Estimates, from a fitted model

Each compound, then its ML-estimated band gap E_g [eV]
BaMgGeS$_4$ = 3.45
RbAlI$_3$ = 3.41
LiBiSe$_2$ = 0.21
YbK$_6$As$_7$Si$_3$ = 1.04
YNdFe$_2$O$_6$ = 1.95
Sr$_{0.95}$Zn$_2$P$_{1.2}$As$_{0.8}$ = 1.46
NdErIn3Ga3S12 = 2.29
ZrTaN$_{2.97}$As$_{0.03}$ = 1.58
Li$_{1.99}$Na$_{0.01}$PS$_3$ = 3.82
FeLa$_{0.5}$Nd$_{0.5}$Te$_3$O$_9$ = 2.68
In$_{1.5}$Cu$_{0.5}$Se$_{2.65}$ = 1.05
Y0.75Er1.25Mo3O12 = 3.42
TiTeO = 0.38
CsTbTe$_2$ = 2.26
TiGaAgS$_4$ = 1.13
K6Na4Si2W4O21 = 4.56
Ce$_{1.3}$Nd$_{0.7}$Se$_3$ = 1.17
Sn$_{0.4}$Ba$_{0.6}$S = 2.34
Li$_2$CaSiS$_4$ = 4.31
GeTe$_{0.51}$Se$_{0.49}$ = 0.65
Zn$_{0.6}$Mn$_{0.4}$Sb$_2$MoO$_7$ = 2.25
Zn$_{0.097}$Pt$_{0.873}$S$_2$ = 0.94
Cs$_{2.4}$K$_{0.6}$Ag$_2$O$_4$ = 1.42
Ag2HgGeS4 = 1.82
As$_2$Cl$_8$Se$_{10}$TiTl$_6$ = 1.54
Al$_2$HgTe$_4$ = 1.79
Li3Ca6Cu5Se13 = 1.09
SrLiBe$_3$P$_3$ = 1.55
KVO$_{1.2}$Te$_{1.8}$ = 0.81
Sc2Se3 = 1.52
Cs4CdI6 = 4.22
CuIn$_{0.1}$Ga$_{0.9}$Se$_2$ = 1.59